ML-HSE gives La2SiO4(CN2) (P21/c) an ε∞ of 3.65. ML-HSE predicts that Li2SrSnS4 (I-42m) has an ε∞ of 4.56. ML-r2SCAN and r2SCAN+rVV10 predicts that BaZnBr4 (Pbcn) has an ε∞ of 3.31. ML-HSE gives C13H13NOSe (P-1) an ε∞ of 3.12. ML-HSE gives AsOF (P21) an ε∞ of 2.76. ML-r²SCAN predicts that BaAlInPoO6 (Pnma) has an ε∞ of 4.14. ML-r²SCAN predicts that PbCuP2O7 (P21/c) has an ε∞ of 3.55. ML-r²SCAN predicts that SiAs2Te4 (P42/m) has an ε∞ (r2SCAN) of 8.8. ML-r²SCAN gives rubidium permanganate (RbMnO4) (Pnma) an ε∞ of 2.84. ML-r2SCAN and HSE06 predicts that KBaTiTaO6 (Pa-3) has an ε∞ of 4.99. ML-r2SCAN and r2SCAN+rVV10 gives YInSeS (P-6m2) an ε∞ of 8.1. ML-r²SCAN gives Nd3Ga5SiO14 (P3) an ε∞ of 3.71.